Values estimated by a neural network for materials that may not exist (not first-principles results).

Ca4CuAsS3 (No. 194) (temperature: 300) was studied in ML-r2SCAN meta-GGA, where its mean κ_lat at 300 K with no phonon–isotope scattering (r2SCAN phonon BTE) equals 4.1 W/(m·K).
Within ML-r2SCAN+rVV10, Ga4GeAs2S (I-42m) is found to have a mean κ_lat at 300 K with no phonon–isotope scattering (r2SCAN phonon BTE) of 15.4 W/(m·K).
Within ML-r2SCAN+U, CrSb3(VO4)6 (No. 146) (T = 300 K) is found to have a monoisotopic lattice thermal conductivity of 2.03 W/(m·K).
ZnInGa3As4Se (No. 8) (temperature: 300) was studied in ML-r2SCAN meta-GGA, where its mean κ_lat at 300 K with no phonon–isotope scattering (r2SCAN phonon BTE) equals 13.1 W/(m·K).
BaZn3B2Pb3O14 (No. 156) (T = 300 K) was studied in ML-r2SCAN+U, where its monoisotopic lattice thermal conductivity equals 1.83 W/(m·K).
Within ML-r2SCAN meta-GGA, HgAl4Sb4Te (No. 160) is found to have a mean κ_lat at 300 K with no phonon–isotope scattering (r2SCAN phonon BTE) of 4.1 W/(m·K).
Within ML-r2SCAN+U, MgZnCa4O10 (No. 38) (T = 300 K) is found to have a monoisotopic lattice thermal conductivity of 4.3 W/(m·K).
rooseveltite (AsBiO4) (T = 300 K) was studied in ML-r2SCAN meta-GGA, where its monoisotopic lattice thermal conductivity equals 1.36 W/(m·K).
Cu2InBS4 (I-4) (temperature: 300) was studied in ML-r2SCAN meta-GGA, where its mean κ_lat at 300 K with no phonon–isotope scattering (r2SCAN phonon BTE) equals 4.2 W/(m·K).
Within ML-r2SCAN+rVV10, Hg2Cd2MgTe5 (No. 24) (T = 300 K) is found to have a monoisotopic lattice thermal conductivity of 0.65 W/(m·K).
Cs4Ga2Fe2O7 (No. 141) (T = 300 K) was studied in ML-r2SCAN+U, where its monoisotopic lattice thermal conductivity equals 1.18 W/(m·K).
SrCdCu2O4 (I-42m) (at 300 K) was studied in ML-r2SCAN meta-GGA, where its monoisotopic lattice thermal conductivity equals 4.0 W/(m·K).
Sm6Zr2Be6GeO21 (No. 12) (T = 300 K) was studied in ML-r2SCAN meta-GGA, where its monoisotopic lattice thermal conductivity equals 3.04 W/(m·K).
CsRb3Zn2Pb2 (No. 6) was studied in ML-r2SCAN meta-GGA, where its mean κ_lat at 300 K with no phonon–isotope scattering (r2SCAN phonon BTE) equals 0.38 W/(m·K).
Within ML-r2SCAN meta-GGA, Mg2HfO4 (No. 12) (T = 300 K) is found to have a monoisotopic lattice thermal conductivity of 13.6 W/(m·K).
Sr2LiZnPS10 (No. 2) (T = 300 K) was studied in ML-r2SCAN meta-GGA, where its monoisotopic lattice thermal conductivity equals 0.79 W/(m·K).
Sr2ScTaO6 (Cc) (at 300 K) was studied in ML-r2SCAN meta-GGA, where its monoisotopic lattice thermal conductivity equals 2.63 W/(m·K).
KNaLiAs (No. 81) (temperature: 300) was studied in ML-r2SCAN meta-GGA, where its mean κ_lat at 300 K with no phonon–isotope scattering (r2SCAN phonon BTE) equals 1.17 W/(m·K).
Within ML-r2SCAN meta-GGA, CaY2HfSe6 (Imma) is found to have a mean κ_lat at 300 K with no phonon–isotope scattering (r2SCAN phonon BTE) of 2.78 W/(m·K).
Within ML-r2SCAN meta-GGA, BaCaZr2O6 (No. 107) (T = 300 K) is found to have a monoisotopic lattice thermal conductivity of 2.11 W/(m·K).
Fr2NpF6 (No. 164) was studied in ML-r2SCAN meta-GGA, where its mean κ_lat at 300 K with no phonon–isotope scattering (r2SCAN phonon BTE) equals 1.02 W/(m·K).
Within ML-r2SCAN meta-GGA, AgScS2 (No. 113) is found to have a mean κ_lat at 300 K with no phonon–isotope scattering (r2SCAN phonon BTE) of 1.55 W/(m·K).
SnAs2S6 (No. 136) (T = 300 K) was studied in ML-r2SCAN+rVV10, where its monoisotopic lattice thermal conductivity equals 1.94 W/(m·K).
Cd3O2Te (Cc) (at 300 K) was studied in ML-r2SCAN+rVV10, where its monoisotopic lattice thermal conductivity equals 1.86 W/(m·K).
Within ML-r2SCAN+rVV10, beryllium dibromide (No. 137) (temperature: 300) is found to have a mean κ_lat at 300 K with no phonon–isotope scattering (r2SCAN phonon BTE) of 11.3 W/(m·K).
K2Hf3SF12 (No. 215) (T = 300 K) was studied in ML-r2SCAN meta-GGA, where its monoisotopic lattice thermal conductivity equals 1.34 W/(m·K).
Within ML-r2SCAN meta-GGA, MDH (No. 164) (temperature: 300) is found to have a mean κ_lat at 300 K with no phonon–isotope scattering (r2SCAN phonon BTE) of 17.3 W/(m·K).
Within ML-r2SCAN+rVV10, Ba2HfS5 (P2) (at 300 K) is found to have a monoisotopic lattice thermal conductivity of 1.44 W/(m·K).
Within ML-r2SCAN meta-GGA, BaSnV2O8 (No. 12) (T = 300 K) is found to have a monoisotopic lattice thermal conductivity of 1.59 W/(m·K).
K6MnSe4 (No. 186) (T = 300 K) was studied in ML-r2SCAN+rVV10, where its monoisotopic lattice thermal conductivity equals 0.97 W/(m·K).
ordered AlSb0.75As0.25 (No. 71) (T = 300 K) was studied in ML-r2SCAN+rVV10, where its monoisotopic lattice thermal conductivity equals 32.3 W/(m·K).
ZrTiNb2Ga4O13 (No. 36) (T = 300 K) was studied in ML-r2SCAN+U, where its monoisotopic lattice thermal conductivity equals 5.9 W/(m·K).